Values estimated by a neural network for known or invented materials (not simulated directly).

[ML-DFT (r2SCAN)] B1 Os2 Ru2 (#63): elastic constant (C66) = 197.8 GPa